Within ML-r2SCAN+rVV10 with HSE06 band edges, rock-salt nickel oxide (100) with a cubic Nb₃Pt (111) overlayer (remark: this method failed a lab check) is found to have a hole Schottky barrier of 2.27 eV. tetragonal Zr₃GeO₈ (001) with a cubic Laves phase ScNi₂ (110) overlayer was studied in ML-r2SCAN+rVV10 with HSE06 band edges (remark: this method failed a lab check), where its hole Schottky barrier equals 4.47 eV. enargite Cu₃AsS₄ (010) with a cubic HfRu (110) overlayer was studied in ML-r2SCAN+rVV10 with HSE06 band edges (remark: this method failed a lab check), where its hole Schottky barrier equals 0.54 eV. Within ML-r2SCAN+rVV10 with HSE06 band edges, trigonal CaMg₂Sb₂ (0001) with a cubic Laves phase HfMo₂ (100) overlayer, lattice match 3 (remark: this method failed a lab check) is found to have a hole Schottky barrier of 0.78 eV. cubic calcium oxide (100) with a B2 TiRe (110) overlayer was studied in ML-r2SCAN+rVV10 with HSE06 band edges (remark: this method failed a lab check), where its hole Schottky barrier equals 3.73 eV. Within ML-r2SCAN+rVV10 with HSE06 band edges, cubic gallium arsenide (110) with a rhombohedral HgIn (011̄2) overlayer (remark: this method failed a lab check) is found to have a hole Schottky barrier of 0.42 eV. cubic boron nitride (110) with a hexagonal scandium diboride (0001) overlayer was studied in ML-r2SCAN+rVV10 with HSE06 band edges (remark: this method failed a lab check), where its hole Schottky barrier equals 3.02 eV. Within ML-r2SCAN+rVV10 with HSE06 band edges, Fm-3m ScAs(100) on R3m InGaZnO4(11-20) (remark: this method failed a lab check) is found to have a hole Schottky barrier of 2.94 eV.